Machine-learning estimates, not calculations

I4/mmm VNi3 (112)/Pm-3m VTc (110) junction by ML-predicted r2SCAN+rVV10 -> work per unit area to separate the interface into two free surfaces 5.38 J m-2